Neither calculated nor measured, every value below is a machine-learned model's estimate of what the named method would find. Some random noise has been added.

Based on ML-predicted HSE06, the interstitial-to-cluster binding energy for the defect in diamond cubic Si made by adding one boron atom in an interstitial position to the dopant-decorated vacancy Al3V (remark: all defects neutral) is estimated at 4.7 eV.
In the case of Y on Si's site next to interstitial vanadium in diamond cubic Si (Fd-3m), the binding energy (positive if they attract) (between neutral defects) from ML-predicted HSE06 is 2.3 eV.
With exchange and correlation described by ML-predicted HSE06, the pairing energy (positive means attraction) for neutral pair from neutral constituents for the Mo_i–O_Si complex in silicon is about 2.0 eV.
Note that the ML-predicted HSE06 binding energy (positive if they attract) (between neutral defects) for interstitial F next to interstitial Ni in diamond-cubic Ge (Fd-3m) is 1.03 eV.
The ML-predicted HSE06 number for the complex binding energy (neutral pair from neutral constituents, positive = bound) of Ca on Si's site next to interstitial Cr in diamond cubic Si (Fd-3m) is about 2.36 eV.
The table lists the ML-predicted HSE06 binding energy Eb (neutral pair from neutral constituents, positive if bound) for interstitial Ag next to interstitial Mo in diamond cubic Si (Fd-3m) as 0.5 eV.
The short answer is that the ML-predicted HSE06 neutral-interstitial binding energy for an extra tungsten atom between lattice sites held at the vacancy-centred TeV cluster in diamond-cubic Ge is about 2.6 eV.
According to ML-predicted HSE06, the binding energy (positive if they attract) (between neutral defects) for C on Ge's site next to interstitial B in zinc-blende SiGe (F-43m, an ordered alloy) equals 2.5 eV.
Evaluating the binding energy for neutral defects (positive = bound) for Ca on Si's site next to interstitial Cl in diamond cubic Si (Fd-3m) with ML-predicted HSE06 gives about 2.14 eV.
For the pair binding energy (neutral defects, energy cost of separating the pair) of the B$_{Si}$-Ca$_{Si}$ associate in zincblende SiGe (ordered alloy), ML-predicted HSE06 yields 0.5 eV.
